Estimates, from a fitted model

For each compound: ML-estimated enthalpy of formation [eV/atom]; ML-estimated average atomic volume [Å³ per atom]; ML-estimated polycrystalline shear modulus [GPa]; ML-estimated bulk modulus [GPa]; ML-estimated elastic modulus [GPa]
MgGe is -0.21, 20.3, 31.4, 54, 77
caesium dicyanamide is -0.13, 20.0, 6.3, 18.0, 16
Ca3YFe3AgF19 is -3.24, 13.47, 26.7, 60, 69
Sc3NTe3 is -1.57, 23.9, 30.4, 53, 77
IrBa2O6 (space group C2/m, monoclinic) is -1.82, 14.92, 27.0, 74, 70
Li2Na8SO4 is -1.50, 14.84, 27.7, 44.1, 67
Fe2Pt3 is -0.23, 14.11, 89, 233, 230
Ce5As3 is -1.25, 27.5, 33.9, 61, 90
Li3Ho3XeF14 is -3.63, 12.79, 30.3, 70, 78
Sr4Li3Zn2N5 is -0.64, 15.90, 44.7, 71, 110
Ba2LuCu3O7 is -2.11, 13.21, 62, 111, 160
Tl4Si3Se8 is -0.52, 28.3, 9.0, 20.8, 23
NaZnCl3 is -1.70, 24.3, 8.2, 18.0, 21
Co9.2Mo3.8 is -0.03, 11.94, 109, 240, 300
Gd2O2C2 is -2.24, 15.05, 37.1, 103, 100
Pr2Ge2O7 is -2.89, 13.55, 53, 126, 140